Machine-learning estimates, not calculations

compound  symmetry  system  functional  result
aluminum nitride  -  Sb–Mn defect pair (Sb_Al–Mn_Al)  ML-predicted HSE06  binding energy Eb ((Mn_Al-Sb_Al)× from Mn_Al′ + Sb_Al•, positive if bound) 0.84 eV
2H-tungsten disulfide  -  Cu–B defect pair (Cu_i–B_W)  surrogate HSE06  binding energy Eb (neutral defects, positive if bound) 2.25 eV
tetragonal strontium titanate  -  Be–In defect pair (Be_i–In_Sr)  surrogate HSE06  binding energy Eb ((In_Sr-Be_i)•• from In_Sr× + Be_i••, positive if bound) 0.22 eV
corundum (alumina)  -  Sr–Ag defect pair (Sr_Al–Ag_Al)  surrogate HSE06  binding energy Eb ((Ag_Al-Sr_Al)′′′ from Ag_Al′′ + Sr_Al′, positive if bound) -0.54 eV
bixbyite In2O3  Ia-3  Be on In's site next to Ti on In's site  estimated HSE06  binding energy Eb (EF at the CBM, positive if bound) 0.48 eV
HfSiO4  I41/amd  As on O's site next to Mo on Hf's site  estimated HSE06  binding energy Eb ((As_O-Mo_Hf)••• from As_O• + Mo_Hf••, positive if bound) 0.14 eV
germanium  -  Mo–Ag defect pair (Mo_Ge–Ag_Ge)  ML-HSE06  binding energy Eb (EF at the VBM, positive if bound) 1.08 eV
wurtzite beryllium oxide  P6_3mc  Mg–Li defect pair (Mg_Be–Li_Be)  ML-HSE06  binding energy Eb (EF at midgap, positive if bound) -0.08 eV
C  Fd-3m  Al on C's site next to interstitial vanadium (V, which isn't a vacancy)  ML-estimated HSE06  binding energy Eb ((Al_C-vanadium_i)• from Al_C′ + vanadium_i••, positive if bound) 3.07 eV
beta-Ga2O3  C2/m  vacancy of Ga next to interstitial N  ML-HSE06  binding energy Eb (neutral defects, positive if bound) 4.52 eV
zinc-blende InP  F-43m  interstitial Mn next to interstitial N  ML-predicted HSE06  binding energy Eb ((Mn_i-N_i)× from Mn_i• + N_i′, positive if bound) 1.51 eV
α-quartz silica  P3_221  Cu–Cu defect pair (Cu_i–Cu_i)  estimated HSE06  binding energy Eb ((Cu_i-Cu_i)••• from Cu_i• + Cu_i••, positive if bound) -1.39 eV